tetragonal Sr2Rh3FPd4 in P-4m2, No. 115 was studied in ML-DFT (r2SCAN), where its interband ε2 (1 eV) equals 35.5.
tetragonal SrY6Ga2 in P4/mmm, No. 123 was studied in ML-DFT (r2SCAN), where its interband ε2 (1 eV) equals 30.6.
BaPd3Hg2 in P6/mmm was studied in ML-DFT (r2SCAN), where its interband ε2 (1 eV) equals 17.6.
tetragonal Ca2U2Ga2Ge2MoRh4 in I-4m2, No. 119 was studied in ML-DFT (r2SCAN), where its interband ε2 (1 eV) equals 30.6.